Formula	Symmetry	Case	Theory	Remark	Result
In0.375Ga0.625As/AlAs0.5Sb0.5 on In0.25Ga0.75As(001)	-	-	ML-HSE06+SOC	this method failed a lab check	VBO (In₀.₃₇₅Ga₀.₆₂₅As − AlAs₀.₅Sb₀.₅) -0.05 eV
Cu	Fm3̄m	isolated Fe impurity	ML-DFT (r2SCAN)	-	heat of solution ΔH_sol from the pure element 0.73 eV
AuPS₄	P1̄	fluorine on the sulfur site	ML-hybrid DFT (HSE06)	further charges may be stable	(0/−1) defect level above the top of the valence band 1.39 eV
Zr	P6₃/mmc	(101̄2) slab	ML-r2SCAN+rVV10	-	WF 3.44 eV
MnRuPtAl	P4̄m2	-	ML-DFT (r2SCAN)	-	shear elastic modulus 106 GPa
Ti₂CuRh₃	P4̄m2	-	ML-DFT (r2SCAN)	-	Drude plasma energy ħΩ_p 3.70 eV
amorphous aluminum zinc germanium oxide (Zn/(Al+Zn+Ge) = 0.27, Ge/(Al+Zn+Ge) = 0.19)	-	-	ML-r2SCAN+rVV10	a learned potential made the glass	density 4.00 g/cc
AgPtAuF₆	P3̄1c	-	ML-hybrid DFT (HSE06)	-	predicted E_gap 2.61 eV
Al0.375Ga0.625As/AlAs0.625P0.375 on GaAs(001)	-	-	ML-HSE06+SOC	this method failed a lab check	VBO (Al₀.₃₇₅Ga₀.₆₂₅As − AlAs₀.₆₂₅P₀.₃₇₅) 0.50 eV
InAlSb (56.25% In)/Al₀.₃₁₂₅Ga₀.₆₈₇₅As₀.₅Sb₀.₅ heterojunction, (110) orientation, at the in-plane lattice constant of GaSb	-	-	ML-HSE06+SOC	this method failed a lab check	VBO (In₀.₅₆₂₅Al₀.₄₃₇₅Sb − Al₀.₃₁₂₅Ga₀.₆₈₇₅As₀.₅Sb₀.₅) 0.32 eV
CaYCoSiO6	P21	-	ML-r2SCAN+rVV10	-	shear elastic modulus 123 GPa
a-Si-Se-Pb (21 at.% Se and 14 at.% Pb, balance Si)	-	-	ML-r2SCAN+rVV10	a learned potential made the glass	elastic modulus 58 GPa
CdZnSeS	R3m	-	ML-hybrid DFT (HSE06)	-	electronic dielectric constant 5.68
WSn	P2₁3	(201) slab	ML-DFT (PBEsol)	-	WF 4.44 eV
BaAl₂Ru₂O₇	P6₃/m	-	ML-hybrid DFT (HSE06)	-	predicted E_gap 1.64 eV
BaZr₄(PO₄)₆	R3̄	(0001) slab, from the bulk band edges	ML-hybrid DFT (HSE06)	-	E_vac − E_VBM 9.01 eV